Estimated by a model fitted to DFT

## body-centered tetragonal In(110) on top of orthorhombic TiSi(001)
estimated r²SCAN+rVV10 results
work of interfacial separation: 1.69 J/m²

## P63/mmc Ti(0001) on Pnma BiCuS2(001)
estimated r²SCAN+rVV10 results
remark: this method failed a lab check: work of separation
work of interfacial separation: 3.59 J/m²

## bcc V(110) on top of CrB-type TaB(001)
estimated r²SCAN+rVV10 results
work of interfacial separation: 5.24 J/m²

## Cmcm HfSi2(010) on Fm-3m Cu(110)
estimated r²SCAN+rVV10 results
work of interfacial separation: 3.93 J/m²

## orthorhombic Cu2GeTe3(010) on top of cubic ZnGa2O4(110)
estimated r²SCAN+rVV10 results
remark: this method failed a lab check: work of separation
work of interfacial separation: 0.9 J/m²

## hexagonal SrAg5(0001) on top of rhombohedral Zr3O(0001)
estimated r²SCAN+rVV10 results
work of interfacial separation: 2.97 J/m²

## cubic Nb3Sn(110) on top of C49 ZrSi2(010)
estimated r²SCAN+rVV10 results
work of interfacial separation: 4.97 J/m²

## tetragonal PbF4(001) on top of cubic MgSe(100)
estimated r²SCAN+rVV10 results
work of interfacial separation: 1.05 J/m²

## Os(0001)/PdSi(011) (MnP structure) stack
estimated r²SCAN+rVV10 results
remark: this method has passed no lab check, and failed one on pairs that react
work of separation (WoS): 3.75 J/m²

## L10 NbIr(101) on top of cubic RbBr(110)
estimated r²SCAN+rVV10 results
remark: this method failed a lab check: work of separation
work of interfacial separation: 0.55 J/m²

## Ir(001)/Zr-terminated ZrB2(0001) (aluminium diboride structure) stack
estimated r²SCAN+rVV10 results
remark: this method has passed no lab check, and failed one on pairs that react
work of separation (WoS): 6.74 J/m²

## hexagonal Ta2GaC(0001) on top of orthorhombic CaAg(010)
estimated r²SCAN+rVV10 results
work of interfacial separation: 2.24 J/m²

## Pnma NaMgF3(101) on Pbca ZnAs(100)
estimated r²SCAN+rVV10 results
work of interfacial separation: 0.41 J/m²

## Fm-3m ThN(100) on Pm-3m Ba3SnO(100)
estimated r²SCAN+rVV10 results
work of interfacial separation: 1.25 J/m²

## hexagonal Sm(0001) on top of orthorhombic Cr3C2(101)
estimated r²SCAN+rVV10 results
work of interfacial separation: 3.66 J/m²

## fluorite CaF2(111) on top of orthorhombic CsCuO(110)
estimated r²SCAN+rVV10 results
work of interfacial separation: 0.23 J/m²

## I4/mmm Ba3In2O6(001) on P-4m2 HgCdTe2(001) [zincblende (100)]
estimated r²SCAN+rVV10 results
work of interfacial separation: 0.34 J/m²

## monoclinic Pt3Si(11-1) on top of tetragonal Hf3Ge2(110)
estimated r²SCAN+rVV10 results
work of interfacial separation: 4.65 J/m²

## P21212 Pd7Se4(100) on Pnma Ni3B(001)
estimated r²SCAN+rVV10 results
work of interfacial separation: 3.49 J/m²

## fcc Cu(100) on top of orthorhombic Ca2Ge(011)
estimated r²SCAN+rVV10 results
remark: this method failed a lab check: work of separation
work of interfacial separation: 1.8 J/m²

## Pm-3m Ti3InN(111) on Fm-3m Ca(111)
estimated r²SCAN+rVV10 results
work of interfacial separation: 2.03 J/m²

## hexagonal WSe2(0001) on top of rhombohedral RbErS2(0001)
estimated r²SCAN+rVV10 results
work of interfacial separation: 0.24 J/m²

## cubic FeRh(110) on top of tetragonal Ba2PbO4(110)
estimated r²SCAN+rVV10 results
remark: this method failed a lab check: work of separation
work of interfacial separation: 2.82 J/m²

## B27-TiB(001) on top of tetragonal CaO2(001)
estimated r²SCAN+rVV10 results
remark: this method failed a lab check: work of separation
work of interfacial separation: 7.71 J/m²